{"formula": "a-Se0.51Ge0.43Ga0.06", "xc": "ML-r2SCAN+D3", "remark": "a learned potential made the glass", "energy of formation [eV/atom]": -0.18}
{"formula": "a-Sr0.75Ta0.21Si0.04O1.35", "xc": "ML-DFT (r2SCAN)", "remark": "a learned potential made the glass", "energy of formation [eV/atom]": -3.05}
{"formula": "a-Al0.58Si0.36Ta0.06O1.74", "xc": "ML-DFT (r2SCAN)", "remark": "a learned potential made the glass", "energy of formation [eV/atom]": -3.02}
{"formula": "amorphous Si45Al45La10 oxide", "xc": "ML-DFT (r2SCAN)", "remark": "a learned potential made the glass", "energy of formation [eV/atom]": -3.09}
{"formula": "amorphous lanthanum silicon magnesium titanium oxynitride (La0.36Si0.36Mg0.22Ti0.06O0.92N0.453)", "xc": "ML-DFT (r2SCAN)", "remark": "a learned potential made the glass", "energy of formation [eV/atom]": -2.59}
{"formula": "amorphous Te70Ta30 oxide", "xc": "ML-DFT (r2SCAN)", "remark": "a learned potential made the glass", "energy of formation [eV/atom]": -1.87}
{"formula": "a-Si0.54La0.46O1.77", "xc": "ML-DFT (r2SCAN)", "remark": "a learned potential made the glass", "energy of formation [eV/atom]": -3.34}
{"formula": "amorphous Si90Sc10 oxide", "xc": "ML-DFT (r2SCAN)", "remark": "a learned potential made the glass", "energy of formation [eV/atom]": -2.97}